ML-DFT-HSE06 gives a-(Al2O3)0.402(Y2O3)0.346(La2O3)0.121(SiO2)0.131 (remark: a learned potential made the glass) a predicted gap with tail states of 5.3 eV. ML-DFT-r2SCAN gives ordered ZrW0.25Mo1.75O8 [P1] an electronic permittivity of 3.8.